# Machine-learning estimates for real and hypothetical materials (not first-principles results)

We ran ML-r²SCAN on Y3Sc9Ir10Pd2 (R3c) and found that its mean sound speed is 2.6 km/s.
When hexagonal Rb6U9Te4S2O42 (P-62m) is calculated with ML-r²SCAN, the mean sound speed is 2.4 km/s.
When tetragonal Ni4TiVO8 (I-4m2) is calculated with ML-r²SCAN+U, the mean sound speed is 4.1 km/s.
We ran ML-r²SCAN on rhombohedral RhAl2Pb4 (R-3m) and found that its mean sound speed is 1.4 km/s.
We ran ML-r²SCAN on hexagonal SrNb3S6 (P63/mcm) and found that its mean sound speed is 3.4 km/s.
When orthorhombic Ti4Si3C (Pmm2) is calculated with ML-r²SCAN, the mean sound speed is 5.7 km/s.
When La6Mn5Al2ZnIr3 (I-42m) is calculated with ML-r²SCAN, the mean sound speed is 2.1 km/s.
When rhombohedral DyNi4SbRh6Au (R-3) is calculated with ML-r²SCAN, the mean sound speed is 2.8 km/s.